Surrogate-model predictions

Formula; Functional; Remark; Work of separation [J/m²]
film of cubic LuRh2 (111) on trigonal La2O3 (0001); ML-predicted r²SCAN+rVV10; this method failed a lab check: work of separation; 1.49
P4/mmm PdHg(110) on R-3c Fe2O3(0001); ML-predicted r²SCAN+rVV10; this method failed a lab check: work of separation; 1.32
film of tetragonal LuPO4 (110) on tetragonal Li2CN2 (101); ML-predicted r²SCAN+rVV10; -; 0.72
C2/m CoGe(001) on P63/mmc Mg(0001); ML-predicted r²SCAN+rVV10; -; 2.28
film of tetragonal RuO2 (110) on hexagonal LiPd (0001); ML-predicted r²SCAN+rVV10; -; 3.47
film of orthorhombic TaNi3 (001) on trigonal ZrS2 (0001); ML-predicted r²SCAN+rVV10; this method failed a lab check: work of separation; 1.52
film of hexagonal Re (10-10) on monoclinic TiO (001); ML-predicted r²SCAN+rVV10; -; 3.59
film of cubic Nb3Te (110) on orthorhombic BiVO4 (010); ML-predicted r²SCAN+rVV10; this method failed a lab check: work of separation; 2.69
film of tetragonal Zr3Te (110) on tetragonal BaNb4O6 (100); ML-predicted r²SCAN+rVV10; -; 3.42
P-3m1 Pr2O2S(0001) on P-3m1 MgI2(0001); ML-predicted r²SCAN+rVV10; -; 0.34
film of hexagonal NiSb (10-11) on orthorhombic Na2PtO2 (011); ML-predicted r²SCAN+rVV10; this method failed a lab check: work of separation; 0.94
F-43m ScAuSn(100) on C2/m CuNbO3(110); ML-predicted r²SCAN+rVV10; -; 1.51
Pmmn Ag3Sn(001) on P4/mmm CoPt(001); ML-predicted r²SCAN+rVV10; -; 2.86
film of cubic LiBr (110) on cubic KMgH3 (100); ML-predicted r²SCAN+rVV10; -; 0.37
film of cubic CoSi2 (111) on tetragonal SnO2 (100); ML-predicted r²SCAN+rVV10; this method failed a lab check: work of separation; 1.94
film of tetragonal ZnSb2O6 (100) on tetragonal Ca4P2O (001); ML-predicted r²SCAN+rVV10; -; 1.78
film of cubic Co2FeAl (100) on cubic NaBr (100); ML-predicted r²SCAN+rVV10; this method failed a lab check: work of separation; 0.7
film of trigonal PtTe2 (0001) on trigonal NiTe2 (0001); ML-predicted r²SCAN+rVV10; -; 0.55
Pnma Cr3C(010) on Pnma Ni3B(001); ML-predicted r²SCAN+rVV10; -; 5.75
film of cubic Ca3SnO (100) on orthorhombic RuGa2 (111); ML-predicted r²SCAN+rVV10; -; 1.48
film of cubic Co (111) on cubic CdTe (111)A; ML-predicted r²SCAN+rVV10; this method failed a lab check: work of separation; 1.57
film of monoclinic Cu6Sn5 (001) on orthorhombic Pd7Se4 (010); ML-predicted r²SCAN+rVV10; -; 2.39
MgSiN2 (100)–Ca (111) interface; ML-predicted r²SCAN+rVV10; this method failed its lab check; 1.98
film of orthorhombic HfSi (210) on cubic PdCu3 (100); ML-predicted r²SCAN+rVV10; -; 3.54
film of orthorhombic LaRh (010) on cubic Rb2S (110); ML-predicted r²SCAN+rVV10; this method failed a lab check: work of separation; 0.5
film of hexagonal Ru (0001) on tetragonal Rb2CaH4 (001); ML-predicted r²SCAN+rVV10; this method failed a lab check: work of separation; 0.91
film of orthorhombic MoP2 (010) on orthorhombic GaO2H (100); ML-predicted r²SCAN+rVV10; this method failed a lab check: work of separation; 0.2
Pt(001) on TaSi2(0001) (C40 structure); ML-predicted r²SCAN+rVV10; this method has passed no lab check, and failed one on pairs that react; 5.2
film of tetragonal NbP (001) on hexagonal LaGa2 (10-12); ML-predicted r²SCAN+rVV10; -; 2.7
film of orthorhombic WP2 (010) on trigonal La2O3 (0001); ML-predicted r²SCAN+rVV10; this method failed a lab check: work of separation; 0.76
film of cubic VIr3 (100) on hexagonal Na3Sb (0001); ML-predicted r²SCAN+rVV10; this method failed a lab check: work of separation; 1.62
film of trigonal Ti2O (0001) on orthorhombic Ba3GeO (010); ML-predicted r²SCAN+rVV10; this method failed a lab check: work of separation; 1.47